monoclinic K7H14C7S2 (P21) by ML-r2SCAN and r2SCAN+rVV10 => static k value 5.59
(311)-oriented cubic Sr6In2N surface (Fm-3m) by ML-r2SCAN => vacuum work function 2.71 eV
ZnSe(110)/K3P(10-10) junction by ML-r2SCAN+rVV10 with HSE06 band edges => valence band offset (ZnSe relative to K3P) -1.95 eV
(11-23)-oriented rhombohedral ScZr3Zn8 surface (R3m) by ML-r2SCAN => vacuum work function 3.93 eV
monoclinic BiCu2BP2O10 (Pm), at 300 K by ML-r2SCAN+U => lattice thermal conductivity without isotope scattering 2.47 W m-1 K-1
amorphous Ge29Se54Te17 by ML-r2SCAN+rVV10 (remark: a learned potential made the glass) => mass density 4.45 g/cm^3
Mg0.0625Zn0.9375Se/Ga0.125In0.875P heterojunction (substrate: GaAs(001)) by ML-HSE06 + SOC (remark: this method failed a lab check) => conduction band offset (In0.875Ga0.125P relative to Zn0.9375Mg0.0625Se) -0.28 eV
hexagonal Y2SrRu3 (P63/mmc) by ML-r2SCAN => ωp 3.27 eV
NaTaCu3AgSe5 (Pm) by ML-r2SCAN => static k value 8.1
rhombohedral Al2CO (aluminium monoxycarbide) (R-3m) by ML-r2SCAN => predicted VBM–CBM gap 1.54 eV
amorphous Ta0.69Al0.14Hf0.09Zr0.08O2.275 by ML-r2SCAN+rVV10 (remark: a learned potential made the glass) => mass density 7.15 g/cm^3
Cd3SeS2 (Pc) by ML-r2SCAN+rVV10 (remark: without LO-TO splitting) => top zone-centre optical mode 285 cm⁻¹